A fitted model's guesses for possibly hypothetical materials (not first-principles results)

According to ML-DD-RSH-CAM, oxygen-site carbon (C(O)) in Ca2(Te2O5)(TeO3) in P-1 (remark: further charges may be stable) has a (0/-1) level relative to the valence band maximum of 3.89 eV.

At the ML-HSE level, selenium-site carbon (C(Se)) in ordered ZnTe0.5Se0.5 in Cm (remark: further charges may be stable) shows a (0/-1) level relative to the valence band maximum of 0.30 eV.

According to ML-r2SCAN+rVV10 with HSE06 band edges, La vacancy in La3Ag3Bi4 in I-43d (remark: further charges may be stable) has a (0/-1) level relative to the valence band maximum of 0.04 eV.

At the ML-HSE level, oxygen-site fluorine (F(O)) in PtP2O6 in Pmna (remark: further charges may be stable) shows a (0/-1) level relative to the valence band maximum of 2.27 eV.

At the ML-HSE level, arsenic-site carbon (C(As)) in GaAs in P63mc (remark: further charges may be stable) shows a (0/-1) level relative to the valence band maximum of 0.04 eV.

At the ML-HSE level, an oxygen-site vacancy (V(O)) in Ca3Cd2Bi10O20 in I41/a (remark: further charges may be stable) shows a (0/-1) level relative to the valence band maximum of 2.91 eV.

At the ML-HSE level, an arsenic antisite on the sulfur site (As(S)) in CsAsS3 in Immm (remark: further charges may be stable) shows a (0/-1) level relative to the valence band maximum of 1.62 eV.

At the ML-HSE level, N on O's site in Li2Te2O7 in C2 (remark: further charges may be stable) shows a (0/-1) level relative to the valence band maximum of 2.41 eV.